Estimates from a network trained on simulations for materials that may not exist (not calculations).

Calculations on Rb3H9Se2S4O18 [Pbcn] with ML-r2SCAN+rVV10 yield an E_form of -1.33 eV per atom.